Machine-learning estimates, not calculations

P4/nmm LaOF(101) on F-43m GaAs(111)B by ML-estimated r²SCAN+rVV10 => ideal work of separation 0.9 J/m^2
GaPO₄(101̄0) on Ba₃V₂O₈(0001) by ML-estimated r²SCAN+rVV10 => ideal work of separation 0.5 J/m^2